Estimated by a model fitted to DFT

ML-estimated HSE06 gives the Lu_Hf-V_Hf pair in monoclinic HfO2 a binding energy (positive if they attract) (Fermi level at the conduction band's bottom) of -0.67 eV.
surrogate HSE06 gives the Mg_Al-Ni_i pair in α-Al2O3 an energy lowering upon pairing, Mg_Al(-1) + Ni_i(+2) → Mg_Al–Ni_i(+1) of 1.18 eV.
ML-predicted HSE06 gives Sc on the W sublattice adjacent to a single Re atom replacing W in tungstenite (WS2) (space group P63/mmc) a charge-neutral pair binding energy of 1.63 eV.
ML-predicted HSE06 predicts that a complex of Cl at an As site and Mg on the Ga site in zinc-blende GaAs (space group F-43m) has a binding energy in the neutral charge state of 1.98 eV.
surrogate HSE06 predicts that Se at a N site beside a Re_Ga substitution in wurtzite GaN has a charge-conserving binding energy for Re_Ga(0) + Se_N(+1) → Re_Ga–Se_N(+1) of 0.39 eV.
surrogate HSE06 predicts that a complex of Ag in place of one Si atom and a Cr interstitial in diamond cubic Si has a binding energy (positive if they attract) (between neutral defects) of 1.76 eV.
ML-HSE06 predicts that phosphorus replacing a boron atom beside a Nb_B substitution in bulk hexagonal BN has a neutral complex dissociation energy of 1.26 eV.
ML-estimated HSE06 predicts that N on the C sublattice directly beside the Au-on-Si substitution in 4H-SiC (space group P63mc) has a binding energy for E_F pinned at the conduction band's bottom of 2.46 eV.
surrogate HSE06 predicts that Ni at an interstitial site next to the Na_Cd substitutional defect in zinc-blende CdTe (space group F-43m) has a binding energy (positive if they attract) (Na_Cd(-1) + Ni_i(0) → Na_Cd–Ni_i(-1)) of 0.2 eV.
estimated HSE06 gives Al replacing an In atom next to Be in place of one In atom in bixbyite In2O3 (space group Ia-3) a pair binding energy at total charge +2 of 0.36 eV.
ML-estimated HSE06 predicts that Lu occupying one Si site adjacent to Ba on the Si sublattice in β-Si3N4 has a fixed-charge binding energy for Ba_Si(-2) + Lu_Si(-1) → Ba_Si–Lu_Si(-3) of -0.58 eV.
surrogate HSE06 predicts that the nearest-neighbour configuration of As at a site normally held by Ce and Ni occupying one Ce site in fluorite CeO2 has an energy gain upon As_Ce(+1) + Ni_Ce(-1) → As_Ce–Ni_Ce(0) of 0.6 eV.
surrogate HSE06 predicts that the nearest-neighbour pair of W on the Mo sublattice and substitutional W on the Mo site in 2H-MoS2 (space group P63/mmc) has an association energy for W_Mo(0) + W_Mo(0) → W_Mo–W_Mo(0) of -0.17 eV.
ML-predicted HSE06 predicts that Zn replacing a Si atom next to a vacant O site in α-quartz SiO2 has a binding energy with pair and constituents neutral of 5.59 eV.
estimated HSE06 gives the La-on-Zn substitution and the V_Zn defect side by side in zinc-blende ZnS (space group F-43m) a binding energy associated with La_Zn(+1) + v_Zn(0) → La_Zn–v_Zn(+1) of 0.65 eV.
surrogate HSE06 gives the O_N-Fe_i pair in wurtzite AlN (space group P63mc) a reaction energy gain for O_N(-1) + Fe_i(0) → O_N–Fe_i(-1) of 0.98 eV.
ML-predicted HSE06 gives Fe on Zn's site next to Ga on Zn's site in wurtzite ZnO (space group P63mc) a charge-conserving binding energy for Fe_Zn(+1) + Ga_Zn(+1) → Fe_Zn–Ga_Zn(+2) of -0.45 eV.
surrogate HSE06 gives a complex of Al substituting for Ga and a Na atom occupying a Ga site in beta-Ga2O3 a binding energy (positive if they attract) (Al_Ga(0) + Na_Ga(+1) → Al_Ga–Na_Ga(+1)) of 0.15 eV.
surrogate HSE06 gives substitutional Ge on the Zr site adjacent to Cd at a site normally held by Zr in monoclinic ZrO2 (space group P21/c) a pair binding energy (Cd_Zr(0) + Ge_Zr(0) → Cd_Zr–Ge_Zr(0)) of 0.64 eV.
surrogate HSE06 gives the Ge_Ga-Sb_Zn pair in InGaZnO4 (space group P2/m) (an ordered alloy) a binding energy (attraction positive) for Ge_Ga(+1) + Sb_Zn(+2) → Ge_Ga–Sb_Zn(+3) of -0.66 eV.
ML-predicted HSE06 gives substitutional Cu on the Hf sublattice paired with Mg in place of one Hf atom in HfZrO4 (space group Pc) (an ordered alloy) a complex binding energy for total charge -2 of 0.97 eV.
ML-estimated HSE06 predicts that Na on Sr's site next to Si on Sr's site in tetragonal SrTiO3 has an equilibrium binding energy at mid-gap of 0.07 eV.
estimated HSE06 predicts that the C_O-Y_Mg pair in rock-salt MgO has a binding energy with pair and constituents neutral of 3.89 eV.
surrogate HSE06 predicts that a K_i interstitial beside Si replacing a Sb atom in zinc-blende GaSb (space group F-43m) has a fixed-charge binding energy (q = 0) of 0.28 eV.
ML-predicted HSE06 gives substitutional Cu on the Sn site paired with a single In atom replacing Sn at nearest-neighbour distance in cassiterite (SnO2) an association energy for Cu_Sn(-2) + In_Sn(-1) → Cu_Sn–In_Sn(-3) of -0.47 eV.